Estimated by a model fitted to DFT

Compound; Symmetry; Case; Method; Result
beta-Ga2O3; C2/m; interstitial Cu next to interstitial H; ML-predicted HSE06; binding energy (Fermi level at the host's own trapped hole's level) -0.62 eV
monoclinic ZrO2; P21/c; nearest-neighbor pair of a Nb_Zr substitution and As in place of one Zr atom; ML-predicted HSE06; binding energy, neutral complex from neutral partners 1.27 eV
diamond; -; N replacing a C atom next to a F atom at an interstitial site; estimated HSE06; binding energy (positive if they attract) (N_C(+1) + F_i(-1) → N_C–F_i(0)) 2.24 eV
InGaZnO4; P2/m; nearest-neighbour configuration of a vacant Zn site and the Nb_In substitutional defect, an ordered alloy; ML-predicted HSE06; binding energy evaluated at the valence band's top -0.5 eV
β-Si3N4; P63/m; Sn on Si's site next to interstitial H; surrogate HSE06; complex binding energy with E_F at the valence band's top 0.1 eV
4H-SiC; P63mc; Cl on C's site next to interstitial Na; ML-estimated HSE06; E_B (neutral) 1.47 eV
cubic In2O3; -; Ca replacing an In atom paired with N substituting for O; surrogate HSE06; charge-conserving binding energy for Ca_In(-1) + N_O(+4) → Ca_In–N_O(+3) 1.99 eV
rutile TiO2; P42/mnm; Fe_Ti-K_i pair; surrogate HSE06; defect-pair binding energy for Fe_Ti(+1) + K_i(+1) → Fe_Ti–K_i(+2) 0.12 eV
hexagonal GaN; -; substitutional P on the N sublattice beside Mn in place of one Ga atom; ML-HSE06; Fermi-level-dependent binding energy at the valence band's top 0.68 eV
hafnon (HfSiO4); -; Na at a site normally held by Hf next to C substituting for Hf; surrogate HSE06; binding energy for E_F pinned at mid-gap 0.83 eV
α-Al2O3; -; 1NN complex of the Fe-on-Al substitution with C at a site normally held by Al; ML-HSE06; complex binding energy, C_Al(+2) + Fe_Al(+1) → C_Al–Fe_Al(+3) 0.14 eV
Hf0.5Zr0.5O2 in hafnia's polar orthorhombic form, with Hf and Zr in alternate (001) planes; -; La on Hf's site next to Na on Hf's site; ML-estimated HSE06; binding energy when E_F lies at mid-gap -0.34 eV
wurtzite AlN; -; Ca on Al's site next to interstitial Fe; ML-HSE06; binding energy of the complex formed via Ca_Al(-1) + Fe_i(0) → Ca_Al–Fe_i(-1) 0.35 eV
polar orthorhombic HfO2; -; nearest-neighbor pair of N replacing an O atom and As in place of one Hf atom; ML-HSE06; energy lowering upon pairing, As_Hf(+1) + N_O(+5) → As_Hf–N_O(+6) 0.57 eV
quartz-type GeO2; -; Mg on the Ge sublattice with one P atom in place of a host Ge atom as its nearest neighbour; estimated HSE06; neutral binding energy 4.48 eV
α-quartz SiO2; -; Ge-on-Si substitution with O at a site normally held by Si as its nearest neighbour; ML-HSE06; energy released by the reaction Ge_Si(0) + O_Si(+1) → Ge_Si–O_Si(+1) 0.23 eV